Estimates, from a fitted model

compound | ML-estimated E_g [eV]
CaLaSb2S5.98O0.02 | 1.6
aluminum gallium silver oxide Al4GaAgO8 | 4.7
niobium silver ruthenium oxide Nb0.1AgRu0.9O3 | 0.59
Pb0.8Mg0.2PS3 | 2.6
ZnBi2MoO7 | 2.9
NaSnAsS3.94Se0.06 [Pnnm] | 2.1
Al2S2Te | 3.3
praseodymium hafnium sulfide Pr2HfS5 | 1.5
Cu2.05Mn0.9604Fe0.0196Sn0.99Se4 | 1.2
cesium holmium cadmium selenide CsHoCdSe3 | 2.5
Cd2GaLiS4 | 3.2
hexagonal sodium europium phosphide NaEuP [P-62m, #189] | 0.8
Mo0.94Pt0.06Te2 [P63/mmc] | 0.9
EuGe0.1Cu2Sn0.9Se4 | 1.6
YbLaS2.91Se0.09 | 1.8
Li3Er(TaS4)2 | 1.8
KFeC4O4 | 3.9
zinc bismuth antimonide ZnBi0.6Sb0.4 | 0.36
zinc aluminum oxide Zn2.85Al0.15O4 | 2.9
Mg3PO5F | 8.1
In3NSeO9 | 3.9
EuP2Bi0.9La0.1O8 | 3.0
HN4SBr3 | 3.0
Li0.1K0.9SmO2 | 5.2